Estimates for ideal, clean interfaces

ML-r2SCAN+rVV10 predicts that face-centered cubic Rh (110) on top of δ-TaNi$_3$ (100) has an ideal work of separation of 4.9 J/m². ML-r2SCAN+rVV10 gives Cmcm TiSi2(021) on Pm-3m LuPd(100) an ideal work of separation of 3.2 J/m². ML-r2SCAN+rVV10 predicts that hexagonal TiB$_2$ (10$\bar{1}$1) on top of hexagonal Ta$_4$AlC$_3$ (0001) has an ideal work of separation of 4.6 J/m². ML-r2SCAN+rVV10 predicts that body-centered cubic Na (110) on top of cubic Mg$_2$Ge (110) (remark: this method failed a lab check: work of separation) has an ideal work of separation of 0.8 J/m². ML-r2SCAN+rVV10 predicts that body-centered cubic W (110) on top of hexagonal NiSb (10$\bar{1}$0) has an ideal work of separation of 2.9 J/m². ML-r2SCAN+rVV10 gives CuAu-type NbIr (110) on top of orthorhombic ZrGe$_2$ (021) an ideal work of separation of 3.7 J/m². ML-r2SCAN+rVV10 predicts that Pmmn Ag3Sn(001) on Cmcm SnSe(111) (remark: this method failed a lab check: work of separation) has an ideal work of separation of 0.7 J/m². ML-r2SCAN+rVV10 predicts that hexagonal Hf$_5$Si$_3$ (0001) on top of orthorhombic La$_3$TaO$_7$ (110) (remark: this method failed a lab check: work of separation) has an ideal work of separation of 2.3 J/m². ML-r2SCAN+rVV10 gives B1 NdSb (100) on top of rhombohedral Bi$_2$Te$_3$ (0001) (remark: this method failed a lab check: work of separation) an ideal work of separation of 0.4 J/m². ML-r2SCAN+rVV10 gives R-3m MgCN2(01-12) on P42/mnm SnO2(100) an ideal work of separation of 0.6 J/m². ML-r2SCAN+rVV10 gives cubic TmAu (110) on top of monoclinic InTaO$_4$ (010) (remark: this method failed a lab check: work of separation) an ideal work of separation of 2.4 J/m². ML-r2SCAN+rVV10 gives hexagonal Ta$_5$N$_6$ (0001) on top of trigonal Pr$_2$O$_3$ (0001) (remark: this method failed a lab check: work of separation) an ideal work of separation of 1.8 J/m². ML-r2SCAN+rVV10 predicts that Fm-3m AcH2(111) on C2/m Ni3Sn4(100) has an ideal work of separation of 2 J/m². ML-r2SCAN+rVV10 gives orthorhombic CoB (001) on top of cubic PdCu$_3$ (110) an ideal work of separation of 3.7 J/m². ML-r2SCAN+rVV10 predicts that hexagonal LaZn$_5$ (0001) on top of orthorhombic Cr$_3$C$_2$ (001) has an ideal work of separation of 3.2 J/m². ML-r2SCAN+rVV10 gives cubic YPt$_3$ (110) on top of rhombohedral KNdS$_2$ (10$\bar{1}$4) (remark: this method failed a lab check: work of separation) an ideal work of separation of 1.8 J/m².